Estimates for ideal, clean interfaces

We ran estimated r2SCAN+rVV10 on the Mo₂N (101)/Cs (100) interface and found that its interfacial work of separation is 1.1 J m-2.

When the SrPd₂ (100)/NdZn (100) interface is calculated with estimated r2SCAN+rVV10, the interfacial work of separation is 2.61 J m-2.

We ran estimated r2SCAN+rVV10 on the PdAs₂ (111)/Rh (100) interface and found that its interfacial work of separation is 3.93 J m-2.

When the Ba₂In₂O₅ (100)/MoO₃ (100) interface is calculated with estimated r2SCAN+rVV10, the interfacial work of separation is 0.45 J m-2.

When Imm2 Cu2GeTe3(121) on Fm-3m Rb2S(111) is calculated with estimated r2SCAN+rVV10 (remark: this method failed a lab check: work of separation), the interfacial work of separation is 0.5 J m-2.

We ran estimated r2SCAN+rVV10 on I-42d AgGaTe2(101) on P42/mnm ZnF2(100) and found that its interfacial work of separation is 0.31 J m-2.

We ran estimated r2SCAN+rVV10 on P63/mmc Tc(0001) on Ibam V6Si5(010) and found that its interfacial work of separation is 4.81 J m-2.

When C2/m TaAs2(20-1) on P4/mmm PdHg(110) is calculated with estimated r2SCAN+rVV10, the interfacial work of separation is 1.77 J m-2.